Approximate values from a learned model for known or invented materials (not calculations):

According to ML-r²SCAN, Zr6C5 [Pma2] has a bulk resistivity at room temperature of 36.2 μΩ·cm. At the ML-GGA-PBEsol level, Sc9Nd2P3Se10 [Immm] shows a bulk resistivity at room temperature of 28.7 μΩ·cm. At the ML-PBEsol + SOC level, TlPd2 [P-62m] shows a bulk resistivity at room temperature of 13.0 μΩ·cm. According to ML-r²SCAN, Ti2NiRh5 [Pbam] has a bulk resistivity at room temperature of 15.9 μΩ·cm.